Approximate values from a learned model for possibly hypothetical materials (not calculations)

| Crystal | Space group | Case | Functional | Remark | Result |
|---|---|---|---|---|---|
| GaMnGeO5 | Pnnm | - | ML-r2SCAN+U | - | E_f -1.99 eV per atom |
| hexagonal LaZn5(10-10)/tetragonal CuGaTe2(110) stack | - | - | ML-r2SCAN+rVV10 | this method failed a lab check | work of interfacial separation 1.55 J/m² |
| a-Al2O3–crystalline Mo3Sc interface, interfacial oxygen 2 nm⁻² | - | - | ML-r2SCAN | a learned potential made the glass | work of separation W_sep without relaxation 3.07 J/m² |
| In3Pt2MgSr2 | P63mc | - | ML-r2SCAN | - | B_0 58 GPa |
| tetragonal WSi2(001)/rhombohedral SrZrN2(10-14) stack | - | - | ML-r2SCAN+rVV10 | this method failed a lab check | work of interfacial separation 1.93 J/m² |
| YFe2Co15As5 | Imm2 | As and Fe on each other's sites, charge: 0 | ML-r2SCAN | - | defect formation energy E_form of a closely spaced antisite pair 0.89 eV |
| SbAsO4 | P-1 | (103) surface plane, from the bulk band edges | ML-HSE06 | - | ionization energy 7.23 eV |
| a-Al2O3–crystalline Al3Nb interface, interfacial oxygen 7 nm⁻² | - | - | ML-r2SCAN | a learned potential made the glass | work of separation W_sep without relaxation 2.04 J/m² |
| SnAlCuAs3 | C2221 | - | ML-HSEsol | without LO-TO splitting | highest Γ-point phonon frequency 348 cm^-1 |
| non-crystalline As7Ga3S90 | - | - | ML-r2SCAN+D3 | a learned potential made the glass | estimated band gap excluding tail states 2.23 eV |
| Pd12YB4 | Im-3 | (100) surface plane | ML-r2SCAN | - | E_surf 1.62 J/m² |
| Mg4In3Si3Ge2Rh4 | Cmcm | - | ML-r2SCAN | - | unscreened plasma frequency 3.53 eV |
| Ni5Fe2 | C2/c | (201) surface plane | ML-RPBE | - | DFT-RPBE adsorption energy E_ads of H -0.43 eV |
| Zn11Os4 | Fm-3m | Zn migration by the vacancy mechanism, path: the easiest | ML-r2SCAN on a learned potential's paths | - | E_m 0.59 eV |
| R-3m Pt2Te3(0001) on Pm-3m BaMoO3(100) | - | - | ML-r2SCAN+rVV10 | this method failed a lab check | work of interfacial separation 0.92 J/m² |
| Si(001) with a Sc5Si3 overlayer, with segregated Sn | - | - | ML-r2SCAN with HSE06 band edges | this method failed a lab check | E_c − E_F at the interface 0.19 eV |